Machine-learning estimates, not calculations

Formula	Symmetry	Case	Theory	Remark	Result
wurtzite AlN	P63mc	B on Al's site next to Mn on Al's site	estimated HSE06	shallow levels aren't counted	E(2+/1+) - E_VBM 0.84 eV
hexagonal La2O3	P-3m1, No. 164	Li_i–Y_La	estimated HSE06	shallow levels aren't counted	E(0/1-) - E_VBM 5.06 eV